Formula; Symmetry; Method; Bulk over shear modulus
AgGd₂Ge₂Nb; R3; ML-r²SCAN; 1.98
Zr4Rh4C3N; P-62m; ML-r²SCAN; 2.45
Hf5Al3In2Ni8; I4mm; ML-r²SCAN; 2.18
AuCo₃NiO₃Sn₂Zr₅; Pmm2; ML-r²SCAN; 2.11
Pt5AlTe; P4/mmm; ML-r²SCAN; 4.14
InNiPd; Cmce; ML-r²SCAN; 3.31
Pr₂S₅Th; Pnma; ML-r²SCAN; 1.97
TlCr2VO6; P1; ML-r²SCAN+U; 1.94
Au₈Cu₄La; I4/mmm; ML-r²SCAN; 4.90
CsNa₃O₂; Pnma; ML-r²SCAN; 1.98
InSSc₂; R3̄m; ML-r²SCAN; 1.77
CuGa₃Hf₂; P3m1; ML-r²SCAN; 1.65
La3SiB; Pm-3m; ML-r²SCAN; 1.65
TiS; Fm-3m; ML-r²SCAN; 2.01
O₈Pb₆Si; F4̄3m; ML-r²SCAN+rVV10; 1.97
Ga₂In₄LaPt; P4/mmm; ML-r²SCAN; 2.44
GePSbZr; P6̄m2; ML-r²SCAN; 1.66
Pd₆Te₂V; I4mm; ML-r²SCAN; 3.04
AgPtRhZr; F4̄3m; ML-r²SCAN; 4.46
Ba₂HfMnS₅; Cmc2₁; ML-r²SCAN+rVV10; 1.84
CoNaO₄Pd; Imma; ML-r²SCAN+U; 2.61
Au₇BiMo₃Sr₄; I4/m; ML-r²SCAN; 2.87
Ag₂CdS₂SiTe₂; C2; ML-r²SCAN; 3.21
Al₂Au₄Pd₃; P1̄; ML-r²SCAN; 4.43
AgPtY₆; R3̄; ML-r²SCAN; 2.45
Au₂InTi₂; P4/mbm; ML-r²SCAN; 2.46
CuYSe3S; Immm; ML-r²SCAN; 2.14
InLa₂Ru₃; P4/mmm; ML-r²SCAN; 2.93
FH₃O₃SbTl; P2₁/c; ML-r²SCAN; 2.15
Ba(BH4)2; Pbcn; ML-r²SCAN; 2.06
Ba₂CrO₆Sn; P4/mmm; ML-r²SCAN+U; 1.63
BaO₇ReSb; R3̄; ML-r²SCAN; 1.68